Formula  Space group  Method  Remark  Predicted bandgap volume deformation potential αV [eV]
Dy5W(BO3)6  Fdd2  ML-r²SCAN  4f levels left out  0.79
Sr8ZrTi7O24  C2  ML-r²SCAN  -  -2.01
CaCu2F6  P-31m  ML-r²SCAN+U  -  0.85
Ba2Ca2As2O  I4/mmm  ML-r²SCAN  -  2.33
FeZr2S5  Cmcm  ML-r²SCAN+U  -  1.01
CoAsW3O13  P31c  ML-r²SCAN+U  -  -1.83
Tl2AgF6  I4/mmm  ML-r²SCAN  -  2.93
CeVO4Cl  C2/m  ML-r²SCAN+U  -  -2.18
GdAl(BO3)2  Ibam  ML-r²SCAN  -  -6.44
IrTaTe  P2_13  ML-r²SCAN  -  -0.09
SrCo(SO4)2  P-1  ML-r²SCAN+U  -  0.54
zinc hexafluorosilicate  P-1  ML-r²SCAN  -  -1.97
MgMn(SeO4)2  I-4m2  ML-r²SCAN+U  -  3.88
TiGeO4  F-43m  ML-r²SCAN+U  -  -4.35
Ag2Bi2ZrS6  P-31m  ML-r²SCAN  -  2.72
Sr3SbP  Pm-3m  ML-r²SCAN+rVV10  -  -0.32
C4H7FINS2  Cc  ML-r²SCAN+rVV10  -  0.48
Bi2CuGaO6  R3  ML-r²SCAN+U  -  -0.64
C7H4Ag2O6S  P-1  ML-r²SCAN+rVV10  -  0.89
Sr6Sb2O11  P1  ML-r²SCAN  -  -5.41
Li2HgS2  C2/m  ML-r²SCAN+rVV10  -  1.86
Ce4TaAs3O16  C2/c  ML-r²SCAN+U  -  2.57
Er(OH)Se  I-42m  ML-r²SCAN+rVV10  4f levels left out  0.04